Machine-learning estimates, not calculations

quartz-type GeO2, interstitial N atom in the -3 charge state | surrogate r2SCAN | hopping barrier for long-range diffusion: 1.57 eV
Si, Pt_Si + V_Si complex carrying total charge 0, diamond-cubic | ML-predicted r2SCAN | energy barrier for diffusion (excluding formation): 1.36 eV
bixbyite In2O3, -4 state of Fe_In–V_In pair | ML-r2SCAN | rate-limiting migration barrier: 1.88 eV
TaC, F_i, rock-salt | ML-r2SCAN | migration barrier: 1.15 eV
HfZrO4 (Pc), strontium migration by the interstitial mechanism, ordered ferroelectric, charge +2 | ML-estimated HSE06 | long-range migration barrier: 2.03 eV
Si3N4, interstitial Te [+2], β-phase | ML-estimated r2SCAN | hopping barrier for long-range diffusion: 0.21 eV
ZrO2 (P21/c), W migration by the interstitial mechanism, monoclinic, charge +1 | ML-predicted r2SCAN | diffusion barrier: 2.91 eV
InP, N atom at an interstitial site carrying total charge -1, zinc-blende | ML-estimated HSE06 | migration barrier: 1.68 eV
Pt, Pt-site Na with an adjacent Pt vacancy, fcc | ML-estimated r2SCAN | migration barrier: 1.61 eV
bcc Ta, Ga_Ta bound to a nearest-neighbour Ta vacancy | ML-estimated r2SCAN | diffusion barrier: 0.92 eV
Cu2O (Pn-3m), Mn on interstitial sites, q = +1, cuprite | ML-predicted r2SCAN | energy barrier for diffusion (excluding formation): 0.58 eV
rutile SnO2, +4 state of Mo atom at an interstitial site | ML-estimated HSE06 | rate-limiting migration barrier: 1.68 eV
Y2O3 (Ia-3), interstitial Nb atoms, q = +5, bixbyite | estimated r2SCAN | long-range migration barrier: 2.04 eV
SiC, F in interstitial configuration, q = +1, 3C | ML-r2SCAN | migration barrier: 2.3 eV
zinc-blende BAs, interstitial Nb atom with charge +2 | surrogate HSE06 | long-range migration barrier: 3.05 eV
HfO2, Ru_int in charge state 0, monoclinic | ML-estimated r2SCAN | migration barrier: 2.62 eV